Properties predicted by machine learning for known or invented materials (not first-principles results).

At the ML-r²SCAN+rVV10 with HSE06 band edges level, P-3m1 PtSe2(0001) on C2/c SrAl4O7(100) (remark: this method failed a lab check) shows a Φ$_{Bn}$ of 3.78 eV. According to ML-RPBE, the (100) surface of Mg14GaSn [Pm] has a DFT (RPBE) adsorption energy for N* of -0.54 eV. At the ML-r²SCAN+rVV10 level, Pd (111) [Fm$\bar{3}$m] on a SrTe (100) [Fm$\bar{3}$m] substrate (remark: this method failed a lab check) shows a work per unit area to separate the interface into two free surfaces of 1.61 J m-2. According to ML-r²SCAN+rVV10, amorphous Hf79Zr13Al8 oxide (remark: a learned potential made the glass) has a density of 8.63 g cm⁻³. According to ML-r²SCAN+rVV10, a-Si$_{25.8}$Ge$_{4.7}$B$_{3.4}$O$_{66.1}$ (remark: a learned potential made the glass) has an elastic modulus of 58 GPa. At the ML-DFT-r2SCAN level, a monoclinic H6 Na2 Ni1 O6(010) slab [P2$_1$/c] (from the bulk band edges) shows an ionization potential of 4.51 eV. At the ML-DFT-r2SCAN level, the ZrCu$_5$/Si (100) contact, with interfacial Zn shows a γ$_{int}$ of 0.52 J m-2. According to ML-DFT-r2SCAN, amorphous Nb84Ti9Mo7 oxide (remark: a learned potential made the glass) has a static dielectric constant of 24.3. According to ML-r²SCANh, monoclinic Ba2 C1 Ge2 S8 [P2$_1$/c] has a high-frequency dielectric constant of 4.38. According to ML-r²SCAN+rVV10, amorphous As23S77 (remark: a learned potential made the glass) has an elastic modulus of 11.5 GPa. At the ML-r²SCAN+rVV10 level, a-Si$_{25.2}$Hf$_{4.4}$In$_{2.4}$La$_2$O$_{65.9}$ (remark: a learned potential made the glass) shows a formation energy per atom (E$_{form}$) of -3.03 eV/atom. According to ML-DFT-r2SCAN, orthorhombic La1 Mg2 N4 P1 [Pmn2$_1$] (T = 300 K) has a monoisotopic lattice thermal conductivity of 8.5 W/m-K. According to ML-r²SCAN+rVV10, amorphous P50Si37Nb13 oxide (remark: a learned potential made the glass) has a density of 2.73 g cm⁻³. At the ML-DFT-r2SCAN level, BeSiN2 [Cm] shows a static dielectric constant of 8.1. According to ML-DFT-PBEsol, Ba6PdCu [P-31c] has an electron-phonon resistivity at 300 K of 90 μΩ-cm. According to ML-r²SCAN+rVV10, a tetragonal Ag1 Te4 V2(321) slab [I4$_1$/amd] has a vacuum work function of 5.04 eV.